Surrogate-model predictions

ML-HSE06 predicts that the 1NN complex of In on the Si sublattice with the Cu_i defect in sinoite (Si2N2O) has a neutral binding energy of 5.29 eV.

surrogate HSE06 predicts that H at an interstitial site and Se substituting for O on neighbouring sites in α-Al2O3 in R-3c has a pair binding energy at total charge +2 of -0.05 eV.

ML-estimated HSE06 gives the B_La-S_O pair in rhombohedral LaAlO3 (remark: shallow levels aren't counted) a transition level below conduction band (+2/0) of 3.56 eV.

estimated HSE06 gives the nearest-neighbour configuration of substitutional F on the O site and an interstitial Ni atom in monoclinic HfO2 in P21/c (remark: shallow levels aren't counted) a transition level for +3/+2 relative to the VBM of 1.97 eV.

ML-predicted HSE06 predicts that a chlorine atom occupying an oxygen site paired with an indium atom occupying a zinc site in wurtzite ZnO in P63mc has an energy released by the reaction Cl_O(+1) + In_Zn(+1) → Cl_O–In_Zn(+2) of -0.79 eV.

estimated r2SCAN predicts that diffusing Ti interstitials in the 0 charge state in zinc-blende ZnTe has a migration barrier of 1.2 eV.

estimated HSE06 gives a single Se atom replacing S adjacent to F substituting for S in molybdenite (MoS2) in P63/mmc (remark: shallow levels aren't counted) a (0/-1) level measured from the valence band maximum of 1.31 eV.

surrogate r2SCAN gives Cu on the Ru site paired with a Ru vacancy in hcp Ru a migration barrier of 2.07 eV.